Calculated results with some random noise added

Formula & Symmetry & Case & Theory & Remark & Result \\
\hline
4H-SiC & P63mc & nitrogen interstitial beside titanium on the silicon site & approximate HSE06 & Ti_Si–N_i can rearrange into a lower defect; N_i can rearrange into a lower defect & fixed-charge binding energy for Ti_Si(0) + N_i(+1) → Ti_Si–N_i(+1) 0.95 eV \\
baddeleyite-type HfO2 & - & Mg at a site normally held by Hf in the first coordination shell of a single Sr atom replacing Hf & approximate HSE06 & the host may rearrange around Mg_Hf–Sr_Hf(+1); a lower state of Mg_Hf–Sr_Hf(+1) may be missing; the host may rearrange around Mg_Hf(+2); the host may rearrange around Sr_Hf(+2) & binding energy (positive if they attract) (Fermi level at the host's own trapped hole's level) 0.61 eV \\